interface of YAl<sub>0.25</sub>In<sub>0.75</sub>O<sub>3</sub> with SrZrO<sub>3</sub> on a (001) SrZr<sub>0.25</sub>Ti<sub>0.75</sub>O<sub>3</sub> substrate | an ML model of a dielectric-dependent hybrid+SOC (remark: this method failed a lab check) | conduction band lineup (second layer measured from the first layer) 0.01 eV
interface of SrHfO<sub>3</sub> with LaGaO<sub>3</sub> on a (001) Ba<sub>0.5</sub>Sr<sub>0.5</sub>Hf<sub>0.5</sub>Sn<sub>0.5</sub>O<sub>3</sub> substrate | an ML model of a dielectric-dependent hybrid+SOC (remark: this method failed a lab check) | conduction band lineup (second layer measured from the first layer) -0.70 eV
interface of PbSnO<sub>3</sub> with K<sub>0.5</sub>Na<sub>0.5</sub>Ta<sub>0.25</sub>Nb<sub>0.75</sub>O<sub>3</sub> on a (001) NdGaO<sub>3</sub> substrate | an ML model of a dielectric-dependent hybrid+SOC (remark: this method failed a lab check) | conduction band lineup (second layer measured from the first layer) -0.61 eV
interface of LaSc<sub>0.5</sub>In<sub>0.5</sub>O<sub>3</sub> with YInO<sub>3</sub> on a (001) LaScO<sub>3</sub> substrate | an ML model of a dielectric-dependent hybrid+SOC (remark: this method failed a lab check) | conduction band lineup (second layer measured from the first layer) -1.59 eV
interface of β-Al<sub>0.5</sub>In<sub>0.25</sub>Ga<sub>1.25</sub>O<sub>3</sub> with β-AlIn<sub>0.5</sub>Ga<sub>0.5</sub>O<sub>3</sub> on a (−201) β-Al<sub>0.25</sub>In<sub>0.25</sub>Ga<sub>1.5</sub>O<sub>3</sub> substrate | an ML model of a dielectric-dependent hybrid+SOC (remark: this method failed a lab check) | conduction band lineup (second layer measured from the first layer) 0.08 eV
NaTaO3/CaTiO3 on K0.5Ag0.5Ta0.25Nb0.75O3(001) | an ML model of a dielectric-dependent hybrid+SOC (remark: this method failed a lab check) | conduction band lineup (second layer measured from the first layer) -0.19 eV
interface of YSc<sub>0.25</sub>In<sub>0.75</sub>O<sub>3</sub> with KTa<sub>0.25</sub>Nb<sub>0.75</sub>O<sub>3</sub> on a (001) SrTiO<sub>3</sub> substrate | an ML model of a dielectric-dependent hybrid+SOC (remark: this method failed a lab check) | conduction band lineup (second layer measured from the first layer) -2.58 eV
K0.5Ag0.5TaO3/PbTiO3 on KTa0.5Nb0.5O3(001) | an ML model of a dielectric-dependent hybrid+SOC (remark: this method failed a lab check) | conduction band lineup (second layer measured from the first layer) -0.25 eV
interface of β-AlIn<sub>0.25</sub>Ga<sub>0.75</sub>O<sub>3</sub> with β-Al<sub>0.5</sub>In<sub>0.5</sub>GaO<sub>3</sub> on a (−201) β-Ga<sub>2</sub>O<sub>3</sub> substrate | an ML model of a dielectric-dependent hybrid+SOC (remark: this method failed a lab check) | conduction band lineup (second layer measured from the first layer) -0.53 eV
β-Al1.25In0.5Ga0.25O3/β-Al1.5In0.25Ga0.25O3 on β-Al0.5Ga1.5O3(001) | an ML model of a dielectric-dependent hybrid+SOC (remark: this method failed a lab check) | conduction band lineup (second layer measured from the first layer) 0.48 eV
interface of β-(Al<sub>0.625</sub>Ga<sub>0.375</sub>)<sub>2</sub>O<sub>3</sub> with β-(Al<sub>0.375</sub>Ga<sub>0.625</sub>)<sub>2</sub>O<sub>3</sub> on a (001) β-AlIn<sub>0.25</sub>Ga<sub>0.75</sub>O<sub>3</sub> substrate | an ML model of a dielectric-dependent hybrid+SOC (remark: this method failed a lab check) | conduction band lineup (second layer measured from the first layer) -0.49 eV
interface of β-Al<sub>0.5</sub>In<sub>0.5</sub>GaO<sub>3</sub> with β-Al<sub>0.75</sub>In<sub>0.25</sub>GaO<sub>3</sub> on a (−201) β-In<sub>0.25</sub>Ga<sub>1.75</sub>O<sub>3</sub> substrate | an ML model of a dielectric-dependent hybrid+SOC (remark: this method failed a lab check) | conduction band lineup (second layer measured from the first layer) 0.33 eV